Estimated by a model fitted to DFT

{"formula": "Cu₃Au(111) deposited on O-ended delafossite-type PdCoO₂(0001)", "xc": "ML-r²SCAN+rVV10", "remark": "this method has passed no lab check, and failed one on pairs that react", "reversible work per unit area to separate the interface into two free surfaces [J m-2]": 2.51}
{"formula": "cubic InAs(111)A on cubic InP(111)B", "xc": "ML-r²SCAN+rVV10", "work per unit area to separate the interface into two free surfaces [J m-2]": 2.19}
{"formula": "tetragonal Nb₅Te₄(110) on rhombohedral Bi₂Te₂Se(0001)", "xc": "ML-r²SCAN+rVV10", "remark": "this method failed a lab check: work of separation", "work per unit area to separate the interface into two free surfaces [J m-2]": 0.29}
{"formula": "hexagonal Pt₂Si₃(0001) on orthorhombic PtSi(011)", "xc": "ML-r²SCAN+rVV10", "work per unit area to separate the interface into two free surfaces [J m-2]": 2.44}